Estimates for ideal, clean interfaces

ML-r2SCAN+rVV10 gives the Be(0001)/Al-ended 211 MAX-type Ti₂AlN(0001) interface (remark: this method has passed no lab check, and failed one on pairs that react) an interfacial work of separation of 2.52 J/m². ML-r2SCAN+rVV10 gives P63/mmc Mg(0001) on F-43m InSb(111)B (remark: this method failed a lab check: work of separation) an interfacial work of separation of 1.02 J/m². ML-r2SCAN+rVV10 predicts that P63/mmc TiSe(10-10) on Fm-3m Na2S(111) (remark: this method failed a lab check: work of separation) has an interfacial work of separation of 0.2 J/m². ML-r2SCAN+rVV10 predicts that I4/mmm Ba2ZnN2(110) on Ibam Ba2ZnSb2(110) has an interfacial work of separation of 0.55 J/m². ML-r2SCAN+rVV10 gives a L10 MnPt(101)/cubic LuPd(110) stack an interfacial work of separation of 3.03 J/m². ML-r2SCAN+rVV10 predicts that La(001) on Ga2O3(010) (β-gallia structure) (remark: this method failed a lab check: a work of adhesion's change between two substrates) has an interfacial work of separation of 3.2 J/m². ML-r2SCAN+rVV10 gives a tetragonal Ta₂Si(112)/tetragonal BaSe₃(100) stack (remark: this method failed a lab check: work of separation) an interfacial work of separation of 2.54 J/m². ML-r2SCAN+rVV10 predicts that Fd-3m YIr2(110) on F-43m InSb(110) (remark: this method failed a lab check: work of separation) has an interfacial work of separation of 2.51 J/m². ML-r2SCAN+rVV10 predicts that Fm-3m CaSe(100) on P-3m1 MgAl2C2(0001) has an interfacial work of separation of 0.6 J/m². ML-r2SCAN+rVV10 predicts that the Cu(111)/fluorite-type CoSi₂(110) interface (remark: this method has passed no lab check, and failed one on pairs that react) has an interfacial work of separation of 3.18 J/m². ML-r2SCAN+rVV10 predicts that C2/c SrGeO3(10-1) on P3121 BiPO4(10-10) has an interfacial work of separation of 1.16 J/m². ML-r2SCAN+rVV10 predicts that a bcc Ta(110)/cubic V₃Si(100) stack has an interfacial work of separation of 4.61 J/m². ML-r2SCAN+rVV10 gives a monoclinic Al₂O₃(100)/cubic CoAl₂O₄(100) stack an interfacial work of separation of 1.29 J/m². ML-r2SCAN+rVV10 gives P21/m HfTe3(001) on P63/mmc Os(0001) an interfacial work of separation of 1.76 J/m². ML-r2SCAN+rVV10 gives a hcp Tl(101̄1)/tetragonal Sn(110) stack an interfacial work of separation of 0.99 J/m². ML-r2SCAN+rVV10 gives a fcc Pd(100)/delafossite PtCoO₂(0001) stack an interfacial work of separation of 4.8 J/m².